* MgTe2 (space group Pa-3), interstitial H, in the growth that favours it most: ML-r2SCAN+rVV10 with HSE06 band edges (remark: further charges may be stable) formation energy with Fermi level at valence band top (charge -1) 2.67 eV
* Cu2Ga2Te3S (space group #5), Cu_Ga defect, optimal growth conditions for forming the defect: ML-r2SCAN+rVV10 with HSE06 band edges (remark: further charges may be stable) formation energy with Fermi level at valence band top (charge -1) 1.09 eV